Estimates, from a fitted model

ML-estimated formation enthalpy [eV/atom]
MnU2H4O10 = -2.2